Machine-learning estimates for materials that may not exist:

ML-r²SCAN run on K2O2H2MoCl4 [Cmc2_1] finished: normal-incidence reflectivity from ε_∞ = 0.0665
ML-r2SCAN+U and HSE06 run on MgSn(LaO3)2 [R-3] finished: normal-incidence reflectivity from ε_∞ = 0.114
ML-r2SCAN and r2SCAN+rVV10 run on NaCl-type KH finished: normal-incidence reflectivity from ε_∞ = 0.0544
ML-r2SCAN+U and HSE06 run on ZnCa4O5 [Immm] finished: normal-incidence reflectivity from ε_∞ = 0.095
ML-HSE run on ordered ZnSe0.875Te0.125 [F-43m] finished: normal-incidence reflectivity from ε_∞ = 0.183
ML-r²SCAN run on BaPt(AsO4)2 [C2/m] finished: normal-incidence reflectivity from ε_∞ = 0.103
ML-r²SCAN run on Ba2ZnC6O6N6 [R-3] finished: normal-incidence reflectivity from ε_∞ = 0.087
ML-HSE run on BaPd4O8 [R-3m] finished: normal-incidence reflectivity from ε_∞ = 0.166
ML-HSE run on LaAgO3 [Pbcm] finished: normal-incidence reflectivity from ε_∞ = 0.155
ML-HSE run on Co2CrGaO6 [R-3] finished: normal-incidence reflectivity from ε_∞ = 0.158
ML-HSE run on Ca3Nb2O8 [C2/m] finished: normal-incidence reflectivity from ε_∞ = 0.085
ML-r²SCAN run on ordered Hg0.5Cd0.5S [I-42d] finished: normal-incidence reflectivity from ε_∞ = 0.212
ML-HSE run on Ba8Zr2Pb3Se6F18 [P21] finished: normal-incidence reflectivity from ε_∞ = 0.110
ML-HSE run on CoSb2Se2O4F12 [P-1] finished: normal-incidence reflectivity from ε_∞ = 0.0435
ML-r2SCAN+U run on Ac2CoAlO6 [R-3] finished: normal-incidence reflectivity from ε_∞ = 0.152
ML-HSE run on Al3BS3Br6O12 [Cc] finished: normal-incidence reflectivity from ε_∞ = 0.0601
ML-r2SCAN+U and HSE06 run on Ba2Sn6O13 [C2/m] finished: normal-incidence reflectivity from ε_∞ = 0.108
ML-HSE run on La(SeO3)Cl [R3m] finished: normal-incidence reflectivity from ε_∞ = 0.073
ML-r²SCAN run on olivine-type Mg2SiSe4 finished: normal-incidence reflectivity from ε_∞ = 0.166
ML-r2SCAN+U and HSE06 run on PO [Pmmn] finished: normal-incidence reflectivity from ε_∞ = 0.116
ML-r2SCAN and HSE06 run on Li2Sn2Se3 [C2/m] finished: normal-incidence reflectivity from ε_∞ = 0.266
ML-HSE run on ZnMoO5 [Cm] finished: normal-incidence reflectivity from ε_∞ = 0.087
ML-r2SCAN and r2SCAN+rVV10 run on Li2In2SeS3 [C2] finished: normal-incidence reflectivity from ε_∞ = 0.140
ML-r2SCAN and r2SCAN+rVV10 run on InBr3 [P-31m] finished: normal-incidence reflectivity from ε_∞ = 0.105
ML-HSE run on Cs3AgO2 [P2_1/c] finished: normal-incidence reflectivity from ε_∞ = 0.090
ML-r²SCAN run on La2K2Hf3O10 [I4/mmm] finished: normal-incidence reflectivity from ε_∞ = 0.104
ML-r²SCAN run on Ag2InGaSe4 [I-4] finished: normal-incidence reflectivity from ε_∞ = 0.231
ML-PBEsol+U run on Mn2PrRuO6 [P3] finished: normal-incidence reflectivity from ε_∞ = 0.264
ML-HSE run on Ba5Er8Zn4O21 [I4/m] finished: normal-incidence reflectivity from ε_∞ = 0.109
ML-HSE run on Li8PtO6 [R-3] finished: normal-incidence reflectivity from ε_∞ = 0.092
ML-r2SCAN+U and HSE06 run on Na2V(SO4)F3 [P-1] finished: normal-incidence reflectivity from ε_∞ = 0.0424
ML-r2SCAN+U+rVV10 and HSE06 run on C4H6PtO6 [P21/c] finished: normal-incidence reflectivity from ε_∞ = 0.0629